Estimates for ideal, clean interfaces

Task: estimate the estimated r²SCAN+rVV10 result for a Nb2AlC(0001) (P63/mmc)/Na3Sb(10-10) (P63/mmc) stack (remark: this method failed a lab check: work of separation).
Answer: work of separation W_sep 1.3 J/m²

Task: estimate the estimated r²SCAN+rVV10 result for a HfSi(210) (Pnma)/Co2Si(100) (Pnma) stack.
Answer: work of separation W_sep 4.1 J/m²

Task: estimate the estimated r²SCAN+rVV10 result for a TiSe2(0001) (P-3m1)/ScVO4(100) (I41/amd) stack (remark: this method failed a lab check: work of separation).
Answer: work of separation W_sep 0.3 J/m²

Task: estimate the estimated r²SCAN+rVV10 result for a Ca2Pt3O8(0001) (R-3m)/ZrO2(101) (P42/nmc) stack.
Answer: work of separation W_sep 0.6 J/m²

Task: estimate the estimated r²SCAN+rVV10 result for an Au(111) (Fm-3m)/Mo2C(111) (Pbcn) stack.
Answer: work of separation W_sep 3.1 J/m²